Estimated by a model fitted to DFT

Calculations on TiN(100) (Fm3̄m) covered by LaPb₃(100) (Pm3̄m) with ML-estimated r2SCAN+rVV10 yield a work of separation W_sep of 1.15 J/m2.